Estimated by a model fitted to DFT

{"compound": "hexagonal La2O3", "space_group": "P-3m1", "system": "C on O's site next to P on La's site", "method": "estimated hybrid DFT (HSE06)", "remark": "shallow levels aren't counted", "(2+/0) charge transition level above the VBM [eV]": 3.07}
{"compound": "3C-silicon carbide", "space_group": "F-43m, #216", "system": "Ge_C–Pd_Si complex", "method": "surrogate hybrid DFT (HSE06)", "remark": "shallow levels aren't counted", "(1+/0) charge transition level above the VBM [eV]": 0.43}
{"compound": "AlN (aluminum nitride)", "system": "V_N–Na_i complex", "method": "ML-estimated hybrid DFT (HSE06)", "remark": "shallow levels aren't counted", "(4+/2+) charge transition level above the VBM [eV]": 0.32}
{"compound": "cubic indium oxide", "system": "Se_O–Y_In complex", "method": "ML-predicted hybrid DFT (HSE06)", "remark": "shallow levels aren't counted", "(4+/2+) charge transition level above the VBM [eV]": 0.74}
{"compound": "diamond cubic Si", "space_group": "Fd-3m", "system": "vanadium (V, which isn't a vacancy) on Si's site next to interstitial K", "method": "estimated hybrid DFT (HSE06)", "remark": "shallow levels aren't counted", "(2+/1+) charge transition level above the VBM [eV]": 0.2}
{"compound": "alpha-quartz silica", "system": "Sr_Si–C_i complex", "method": "ML-predicted hybrid DFT (HSE06)", "remark": "shallow levels aren't counted", "(2+/1+) charge transition level above the VBM [eV]": 0.92}
{"compound": "cassiterite (tin dioxide)", "system": "I_O–Nb_Sn complex", "method": "estimated hybrid DFT (HSE06)", "remark": "shallow levels aren't counted", "(4+/2+) charge transition level above the VBM [eV]": 0.2}
{"compound": "zinc-blende GaP", "space_group": "F-43m", "system": "Cl on P's site next to S on P's site", "method": "surrogate hybrid DFT (HSE06)", "remark": "shallow levels aren't counted", "(2+/1+) charge transition level above the VBM [eV]": 1.09}